Machine-learning estimates, not calculations

Formula & Case & Functional & Binding energy (positive if they attract) (Fermi level at the conduction band's bottom) [eV] \\
\hline
α-alumina & defect pair of a N dopant on an O site and a Be dopant on an Al site & ML-estimated HSE06 & -0.74 \\